Estimated by a model fitted to DFT

Al2O3, 0 state of substitutional W on the Al sublattice diffusing with a Al vacancy, corundum
functional: estimated r2SCAN
migration barrier: 2.9 eV